These calculated values have been blurred a little, so none is exact

According to approximate HSE06, the 1NN complex of Ta at a site normally held by Hf with a single Si atom replacing Hf in monoclinic HfO2 has a binding energy for Si_Hf(0) + Ta_Hf(0) → Si_Hf–Ta_Hf(0) of -0.28 eV.